Task: estimate the ML-r2SCAN with hybrid band edges result for amorphous Sc0.6La0.4O1.5 on Si (remark: a learned potential made the glass; this method failed a lab check).
Answer: electron barrier 1.8 eV

Q: What does ML-r2SCAN with hybrid band edges give for a-Ti0.7Nb0.3O1.84N0.2 on a Ge substrate (remark: a learned potential made the glass; this method failed a lab check)?
A: The electron barrier is 0.9 eV.

Task: estimate the ML-r2SCAN with hybrid band edges result for a-Be0.9Si0.1O1.1 on a 4H-SiC substrate (remark: a learned potential made the glass; this method failed a lab check).
Answer: electron barrier 2.2 eV

Task: estimate the ML-r2SCAN with hybrid band edges result for a-BeO on a 1L MoTe2 substrate (remark: a learned potential made the glass; this method failed a lab check).
Answer: electron barrier 3.5 eV

Task: estimate the ML-r2SCAN with hybrid band edges result for a-NbO1.52N0.65 on a 1L WSe2 substrate (remark: a learned potential made the glass; this method failed a lab check).
Answer: electron barrier -0.7 eV

Q: What does ML-r2SCAN with hybrid band edges give for a-Al0.9Ta0.1O1.6 on a 1L MoSe2 substrate (remark: a learned potential made the glass; this method failed a lab check)?
A: The electron barrier is 1.8 eV.

Q: What does ML-r2SCAN with hybrid band edges, after melting in r2SCAN give for a-Ge2Sc2O7 on a GaAs substrate (remark: this method failed a lab check)?
A: The electron barrier is 1.5 eV.

Task: estimate the ML-r2SCAN with hybrid band edges result for a-Hf0.9Y0.1O1.95 on a 4H-SiC substrate (remark: a learned potential made the glass; this method failed a lab check).
Answer: electron barrier 0.8 eV